Neural-network predictions for real and hypothetical materials.

| Crystal | Space group | System | Functional | Remark | Result |
|---|---|---|---|---|---|
| Ta$_2$Fe$_2$Ru$_3$ intermetallic | I4/mmm, #139 | - | ML-r2SCAN | - | enthalpy of formation -0.24 eV/atom |
| C12H9Br3N2Zn | P-1 | - | ML-r2SCAN | - | electronic part of the relative permittivity at the r²SCAN level 3.27 |
| C$_9$H$_6$Cl$_2$OS$_2$ | P$\bar{1}$, #2 | - | ML-HSE06 | - | predicted VBM–CBM gap 3.02 eV |
| CuSbSe$_3$Sr | P2$_1$/m, #11 | - | ML-r²SCAN and r²SCAN+rVV10 | - | total (electronic + ionic) dielectric constant 50.0 |
| In$_{0.5}$Al$_{0.5}$As$_{0.0625}$P$_{0.9375}$/In$_{0.25}$Al$_{0.6875}$Ga$_{0.0625}$P interface, pseudomorphic on GaAs(001) | - | - | ML-HSE06+SOC | this method failed a lab check | CBO (In$_{0.25}$Al$_{0.6875}$Ga$_{0.0625}$P − In$_{0.5}$Al$_{0.5}$As$_{0.0625}$P$_{0.9375}$) -0.20 eV |
| SrLaMgSb₂ | #12 | - | ML-r2SCAN | - | predicted VBM–CBM gap 0.00 eV |
| Ca$_{0.5}$Pb$_{0.5}$HfO$_3$/NaSbO$_3$ interface, pseudomorphic on K$_{0.5}$Na$_{0.5}$Ta$_{0.75}$Nb$_{0.25}$O$_3$(001) | - | - | an ML model of a dielectric-dependent hybrid+SOC | this method failed a lab check | CBO (NaSbO$_3$ − Ca$_{0.5}$Pb$_{0.5}$HfO$_3$) -2.96 eV |
| silver β-alumina (AgAl$_{11}$O$_{17}$) | - | - | ML-r2SCAN | without LO-TO splitting | maximum zone-center phonon frequency (no LO-TO splitting) 948 1/cm |
| La$_2$RuSe (lanthanum ruthenium selenide) | P4mm, #99 | (100)-oriented surface | ML-r²SCAN+rVV10 | - | E$_{surf}$ 0.91 J m-2 |
| CaHfO$_3$/BiInO$_3$ interface, pseudomorphic on LaInO$_3$(001) | - | - | an ML model of a dielectric-dependent hybrid+SOC | this method failed a lab check | CBO (BiInO$_3$ − CaHfO$_3$) -2.02 eV |
| Ti$_6$Ga$_8$Y intermetallic | P$\bar{3}$1m, #162 | - | ML-r2SCAN | - | plasma energy 2.60 eV |
| NaBiO$_2$ (sodium bismuth oxide) | P2$_1$/m, #11 | - | ML-r2SCAN | - | electronic part of the relative permittivity at the r²SCAN level 4.53 |